ML-r2SCAN+rVV10 gives TlNpSe2H [P2_1/m] a spacing between the uppermost valence band and the next one of like spin of 0.08 eV. ML-r2SCAN gives HfZn4CrN6 [P-1] a spacing between the uppermost valence band and the next one of like spin of 0.08 eV. ML-r2SCAN predicts that Cs6Sm2Ru2Cl2O9 [P-42m] has a spacing between the uppermost valence band and the next one of like spin of 0.01 eV. ML-r2SCAN+U gives Ni2CeWO6 [C2/m] a spacing between the uppermost valence band and the next one of like spin of 1.33 eV. ML-r2SCAN gives FrTlRuF6 [P4_2/m] a spacing between the uppermost valence band and the next one of like spin of 0.04 eV. ML-r2SCAN+U gives NiMnO3 [R3c] a spacing between the uppermost valence band and the next one of like spin of 0.01 eV. ML-r2SCAN+U predicts that CaMoF6 [C2/m] has a spacing between the uppermost valence band and the next one of like spin of 0.01 eV. ML-r2SCAN+U gives BaCu3(PO4)6 [P1] a spacing between the uppermost valence band and the next one of like spin of 0.06 eV. ML-r2SCAN+U gives BaSr2Fe2W2O12 [Ia-3] a spacing between the uppermost valence band and the next one of like spin of 0.00 eV. ML-r2SCAN+U+rVV10 gives InCrCl6 [C2] a spacing between the uppermost valence band and the next one of like spin of 0.04 eV. ML-r2SCAN+U predicts that Ba3Cr2MoO9 [P-3m1] has a spacing between the uppermost valence band and the next one of like spin of 0.01 eV. ML-r2SCAN+U+rVV10 predicts that CsCoInCl6 [C2] has a spacing between the uppermost valence band and the next one of like spin of 0.02 eV. ML-r2SCAN+U gives Sc2ZnCr6P4O22 [R3] a spacing between the uppermost valence band and the next one of like spin of 0.04 eV. ML-r2SCAN+rVV10 gives LiTb2VP8S18 [P1] a spacing between the uppermost valence band and the next one of like spin of 0.09 eV. ML-r2SCAN+rVV10 predicts that KLiUTe3 [Cmcm] has a spacing between the uppermost valence band and the next one of like spin of 0.01 eV. ML-r2SCAN+U gives Pb3Fe2W2O12 [Pm] a spacing between the uppermost valence band and the next one of like spin of 0.06 eV.